Surrogate-model predictions

Task: estimate the estimated r2SCAN result for mobile interstitial Cr in charge state +2 in bulk 2H-WS2.
Answer: migration energy 0.93 eV

Q: What does ML-estimated r2SCAN give for Pt_Ta–V_Ta pair in TaC (Fm-3m) (rock-salt)?
A: The migration barrier is 4.56 eV.

Q: What does estimated HSE06 give for the Cu interstitial with charge +2 in HfZrO4 (Pc) (ordered ferroelectric)?
A: The long-range migration barrier is 1.62 eV.

Q: What does ML-r2SCAN give for vacancy-mediated Te_Si (V_Si partner) in fluorite-type NiSi2?
A: The migration barrier is 1.74 eV.

Task: estimate the surrogate r2SCAN result for the As interstitial in the -1 charge state in ZnSe (F-43m) (zinc-blende).
Answer: diffusion barrier 0.7 eV

Q: What does ML-predicted r2SCAN give for the +1 state of As_Si with a neighbouring V_Si in Si (diamond-cubic)?
A: The migration barrier is 1.18 eV.

Task: estimate the ML-predicted HSE06 result for the Br_Te-V_Te pair in charge state +1 in CdTe (F-43m) (zinc-blende).
Answer: activation energy for migration 1.64 eV

Q: What does ML-estimated r2SCAN give for N in interstitial configuration in charge state -3 in ZnS (F-43m) (zinc-blende)?
A: The migration barrier is 1.68 eV.

Q: What does surrogate r2SCAN give for F on the Ni site paired with a Ni vacancy in orthorhombic NiSi?
A: The energy barrier for diffusion (excluding formation) is 1.99 eV.

Q: What does ML-HSE06 give for Ag interstitial, q = 0 in ZrSiO4 (I41/amd) (zircon-type)?
A: The diffusion barrier is 0.07 eV.

Q: What does surrogate r2SCAN give for vacancy-mediated Au_C (V_C partner) [-1] in SiC (F-43m) (3C)?
A: The migration barrier is 5.32 eV.

Task: estimate the surrogate r2SCAN result for interstitial I with charge -1 in wurtzite BeO.
Answer: migration barrier 2.09 eV